# Learned estimates of DFT results for known or invented materials (not calculations)

With ML-DFT (r2SCAN), we obtain for tetragonal YPd9Ag2 (P4/mmm) an imaginary dielectric function ε2 (interband only) at 0.75 eV of 58. Calculations on orthorhombic SrIrAl4 (Pmma) with ML-DFT (r2SCAN) yield an imaginary dielectric function ε2 (interband only) at 0.75 eV of 14.9. Calculations on orthorhombic Sr2Fe5SiNi3Sb (Pmma) with ML-DFT (r2SCAN) yield an imaginary dielectric function ε2 (interband only) at 0.75 eV of 36.9. Calculations on monoclinic NbRuPtIr (P2/m) with ML-DFT (r2SCAN) yield an imaginary dielectric function ε2 (interband only) at 0.75 eV of 38.9. Calculations on Ni3Ag2Au4 (C2/m) with ML-DFT (r2SCAN) yield an imaginary dielectric function ε2 (interband only) at 0.75 eV of 50.5. Calculations on monoclinic Li2Nd12ThMg46Ge4 (P2_1/m) with ML-DFT (r2SCAN) yield an imaginary dielectric function ε2 (interband only) at 0.75 eV of 66. Calculations on orthorhombic La6Ru2Zn (Immm) with ML-DFT (r2SCAN) yield an imaginary dielectric function ε2 (interband only) at 0.75 eV of 62. With ML-DFT (r2SCAN), we obtain for orthorhombic ThFe2AlC (Cmcm) an imaginary dielectric function ε2 (interband only) at 0.75 eV of 38.1. Calculations on orthorhombic SrPtAu (Pnma) with ML-DFT (r2SCAN) yield an imaginary dielectric function ε2 (interband only) at 0.75 eV of 18.7. With ML-DFT (r2SCAN), we obtain for PtGe2 (Cmce) an imaginary dielectric function ε2 (interband only) at 0.75 eV of 41.9. With ML-DFT (r2SCAN), we obtain for orthorhombic Ti3Tc2NiB3C3 (Pmmn) an imaginary dielectric function ε2 (interband only) at 0.75 eV of 37.3. Calculations on Ba3ZnGa3Ge2 (P-62m) with ML-DFT (r2SCAN) yield an imaginary dielectric function ε2 (interband only) at 0.75 eV of 26.1. With ML-DFT (r2SCAN), we obtain for orthorhombic YB4Pd4Pt4Rh2 (Pmmn) an imaginary dielectric function ε2 (interband only) at 0.75 eV of 48.1. Calculations on rhombohedral Rh2Co3 (R-3m) with ML-DFT (r2SCAN) yield an imaginary dielectric function ε2 (interband only) at 0.75 eV of 71. Calculations on tetragonal Sr2Mg3InSn4 (P-4m2) with ML-DFT (r2SCAN) yield an imaginary dielectric function ε2 (interband only) at 0.75 eV of 11.7. With ML-DFT (r2SCAN), we obtain for orthorhombic La6Ga2Ag3B4Ir3 (Cmm2) an imaginary dielectric function ε2 (interband only) at 0.75 eV of 43.4. Calculations on orthorhombic La2GaCu2AgSn2 (Cmmm) with ML-DFT (r2SCAN) yield an imaginary dielectric function ε2 (interband only) at 0.75 eV of 37.5. Calculations on orthorhombic Ba6Ca3MnNb4V3 (Cmc2_1) with ML-DFT (r2SCAN) yield an imaginary dielectric function ε2 (interband only) at 0.75 eV of 40.6. Calculations on La2RhIrSn4 (Amm2) with ML-DFT (r2SCAN) yield an imaginary dielectric function ε2 (interband only) at 0.75 eV of 26.8. Calculations on La3MnCu2Si3 (P1) with ML-DFT (r2SCAN) yield an imaginary dielectric function ε2 (interband only) at 0.75 eV of 30.6. With ML-DFT (r2SCAN), we obtain for orthorhombic BaRhAg (Imma) an imaginary dielectric function ε2 (interband only) at 0.75 eV of 24.0. Calculations on monoclinic Ba2AuZn6Al (C2/m) with ML-DFT (r2SCAN) yield an imaginary dielectric function ε2 (interband only) at 0.75 eV of 55. Calculations on cubic Sr3Ni4Ga4 (I-43m) with ML-DFT (r2SCAN) yield an imaginary dielectric function ε2 (interband only) at 0.75 eV of 53. Calculations on rhombohedral Zr3Cu2Al7 (R-3m) with ML-DFT (r2SCAN) yield an imaginary dielectric function ε2 (interband only) at 0.75 eV of 41.3. With ML-DFT (r2SCAN), we obtain for tetragonal ZrTiGe (I4/mmm) an imaginary dielectric function ε2 (interband only) at 0.75 eV of 31.0. With ML-DFT (r2SCAN), we obtain for Ca2Ni4Ge3Sb (P4mm) an imaginary dielectric function ε2 (interband only) at 0.75 eV of 27.4. Calculations on Y5ScIn3 (P63/mcm) with ML-DFT (r2SCAN) yield an imaginary dielectric function ε2 (interband only) at 0.75 eV of 34.7. Calculations on orthorhombic TbTi2N3 (Pnma) with ML-DFT (r2SCAN) yield an imaginary dielectric function ε2 (interband only) at 0.75 eV of 26.9. With ML-DFT (r2SCAN), we obtain for MgHfRh2 (P4/mmm) an imaginary dielectric function ε2 (interband only) at 0.75 eV of 57. With ML-r2SCAN+rVV10, we obtain for tetragonal Ir2AlSe (I4_1/amd) an imaginary dielectric function ε2 (interband only) at 0.75 eV of 12.4. Calculations on TiNbGa (Pnma) with ML-DFT (r2SCAN) yield an imaginary dielectric function ε2 (interband only) at 0.75 eV of 46.7. With ML-DFT (r2SCAN), we obtain for W2Ge (P4/nmm) an imaginary dielectric function ε2 (interband only) at 0.75 eV of 33.4.